Machine-learning estimates for possibly hypothetical materials (not calculations):

1. LaZnGe [I41md]: ML-r2SCAN elastic constant C12 38 GPa
2. MgBa2SbAs [Cmc21]: ML-r2SCAN+rVV10 and r2SCAN hole polaron stabilization energy 21.9 meV
3. Bi12SnIr4 [Im-3]: ML-r2SCAN solar absorptance at zero transmittance 40.0 %
4. Ta2MoO7 [Pnna]: ML-r2SCAN+U mean sound velocity vm 3.94 km/s
5. SrMg5O6 [C2/m]: ML-r2SCAN position of the strongest infrared absorption band 318 cm-1
6. Co6CrGe5 [Cmmm]: ML-r2SCAN largest on-site spin moment (sphere-integrated) 2.81 μB
7. Sr5Ta6O20 [Cm]: ML-r2SCAN+rVV10 net magnetization 0.000 μB per atom
8. ZnLu2O4 [P2]: ML-r2SCAN bulk modulus 138 GPa
9. WCdSc2O6 [Fm-3m]: ML-DD-r2SCANH with spin-orbit coupling excess of the smallest direct bandgap over the fundamental bandgap at the DD-r2SCANH level 0.116 eV
10. CuMg2F6 [P63/mmc]: ML-r2SCAN elastic constant C11 162 GPa
11. Sn3MgBa2 [Cmcm]: ML-r2SCAN reflectance trough wavelength 509 nm
12. MoTi3Sc8O2 [R3m]: ML-r2SCAN μ_0M_s 0.011 T